Estimated by a model fitted to DFT

Pnma IrGe(001) on P42/mnm MgF2(101) was studied in ML-r2SCAN+rVV10 (remark: this method failed a lab check: work of separation), where its work of separation equals 0.44 J/m².